Estimates for ideal, clean interfaces

We ran ML-r2SCAN+rVV10 on P4/mmm FePd(101) on P63mc CdS(10-10) (remark: this method failed a lab check: work of separation) and found that its separation work is 1.3 J/m^2.
When PbS(100) with a β-W(110) overlayer is calculated with ML-r2SCAN+rVV10 (remark: this method failed a lab check: work of separation), the separation work is 2.7 J/m^2.
When AgInS₂(110) with a fcc Co(110) overlayer is calculated with ML-r2SCAN+rVV10 (remark: this method failed a lab check: work of separation), the separation work is 2 J/m^2.
When PtAs₂(100) with an IrGe₄(101̄1) overlayer is calculated with ML-r2SCAN+rVV10 (remark: this method failed a lab check: work of separation), the separation work is 1.7 J/m^2.